# Approximate values from a learned model for known or invented materials (not first-principles results)

ML-hybrid DFT (HSE06) run on LaPdNbO₆ (space group P3̄1c) finished: estimated bandgap = 3.37 eV
ML-r²SCAN+U run on NiV₂TeS₉ (space group Pnma) finished: electron band mass = 2.9 m_0
ML-r²SCAN+U run on Mg₂Nb₂CoO₈ (space group C2/c) finished: formation enthalpy = -2.79 eV per atom
ML-r²SCAN+rVV10 with HSE06 band edges run on Cu2HgSiTe4 (space group I-42m), Ca on Hg's site (remark: further charges may be stable) finished: trap level Et − Ev (+/0) = 0.01 eV
ML-DFT (r2SCAN) run on Cs₂C₂O₄ (caesium oxalate) (space group Pbam), (041) face, from the bulk band edges finished: E_vac − E_VBM = 5.19 eV
ML-r²SCAN+rVV10 run on amorphous Si43Ca37Al20 oxynitride with 40% N (remark: a learned potential made the glass) finished: formation energy E_f = -2.42 eV per atom
ML-DFT (r2SCAN) run on amorphous Ge49Si39Ta12 oxide (remark: a learned potential made the glass) finished: zero-frequency dielectric constant = 5.73
ML-r²SCAN+rVV10 run on Sr₃NbAs₃O (space group Pnma) finished: shear modulus = 24.1 GPa
ML-r²SCAN+U run on Tl₄MoF₇ (space group C2/m) finished: electron band mass = 0.62 m_0
ML-DFT (r2SCAN) run on amorphous Al₄₂Co₁₁Cu₄₇ alloy (remark: a learned potential made the glass) finished: formation energy E_f = -0.13 eV per atom
ML-r²SCAN+rVV10 run on AgAl₂PS₂(110) surface (space group I4mm), from the bulk band edges finished: E_vac − E_VBM = 5.84 eV
ML-DFT (r2SCAN) run on Y2FeZn (space group I4/mmm), (211) surface finished: specific surface energy = 1.19 J m-2
an ML model of a dielectric-dependent hybrid + spin-orbit coupling run on BaZr₀.₇₅Hf₀.₂₅O₃/PbZr₀.₅Ti₀.₅O₃ interface, strained to BiSc₀.₂₅In₀.₇₅O₃ (001) (remark: this method failed a lab check) finished: valence-band edge of BaZr₀.₇₅Hf₀.₂₅O₃ above that of PbZr₀.₅Ti₀.₅O₃ = -1.20 eV
ML-r²SCAN+rVV10 run on Fr₂₈H₂₁XeF₁₀ (space group C2) finished: estimated bandgap = 0.70 eV
ML-DFT (r2SCAN) run on Li₄BaAs₂ (space group R3̄m) finished: total (electronic + ionic) dielectric constant = 16.9
ML-r²SCAN+rVV10 run on Bi(0001)/Nb₂C(011̄1) interface (remark: this method failed a lab check) finished: work of separation (WoS) = 1.47 J m-2
ML-r²SCAN+U run on Na₂RaFeV₂O₈ (space group C2/m) (remark: without LO-TO splitting) finished: ω_max(Γ) = 907 cm⁻¹
ML-r²SCAN+rVV10 run on MgFe₅As₆(001) surface (space group P2₁/m) finished: WF = 4.61 eV
ML-r²SCAN+rVV10 run on Co(0001)/PbWO₄(001) interface (remark: this method failed a lab check) finished: work of separation (WoS) = 0.88 J m-2
ML-DFT (r2SCAN) run on GeSi₄Se₆ (space group F4̄3m) finished: average lattice thermal conductivity κL at 300 K without isotope scattering (Boltzmann transport equation, r2SCAN) = 2.24 W/m-K
ML-r²SCAN+rVV10 run on I4/mmm Y2BiO2(101) on R-3m Ba3As2O8(01-12) (remark: this method failed a lab check) finished: work of interfacial separation = 0.98 J m-2
ML-hybrid DFT (HSE06) run on Sr4Fe3TiO12 (space group P4/mmm) finished: estimated bandgap = 0.00 eV
ML-DFT (r2SCAN) run on CsK₂RbCd₂F₈ (space group P2/c), temperature: 300 K finished: lattice thermal conductivity without isotope scattering = 0.98 W/m-K
ML-r²SCAN+rVV10 run on Cu(111)/Sn-terminated CaSnO₃(010) interface (remark: this method failed a lab check) finished: work of separation (WoS) = 1.64 J m-2